Predictions of a model fitted to DFT:

ML-r2SCAN+rVV10 run on Ca3Sn2 [P4_32_12], (102)-oriented surface finished: surface energy σ = 0.85 J/m²